# Neural-network predictions for real and hypothetical materials (not simulated directly)

compound; space group; functional; highest zone-center longitudinal optical phonon frequency [1/cm]
Ca4OS3; P-43m; ML-r2SCAN meta-GGA; 451
CaOs2Te4; Pbcm; ML-r2SCAN meta-GGA; 231
Ag2ZnSnF8; P2/m; ML-r²SCAN+U; 593
LiAlS2 (lithium aluminum disulfide); P3m1; ML-r2SCAN meta-GGA; 533
Na2AgPaS4; P2/m; ML-r2SCAN meta-GGA; 332
Ag2CdO4; I41/amd; ML-r2SCAN meta-GGA; 627
Pb2Cu3O2(ClO3)2(SeO3)2; Cmc21; ML-r²SCAN+rVV10; 1049
RaScCuTeS2; Cmcm; ML-r2SCAN meta-GGA; 310
Lu(SO3)Br; Pnma; ML-r2SCAN meta-GGA; 1116
CuRhSnO4; Imma; ML-r2SCAN meta-GGA; 640
GaB26As27; F-43m; ML-r2SCAN meta-GGA; 760
PrB6H16; P-1; ML-r²SCAN+rVV10; 2768
K4CdF6; R-3c; ML-r2SCAN meta-GGA; 382
BaZnSbTe4; Pbcm; ML-r²SCAN+rVV10; 200
CsAl5S8; C2/m; ML-r2SCAN meta-GGA; 501
Ba6Sb3P; P21/c; ML-r²SCAN+rVV10; 235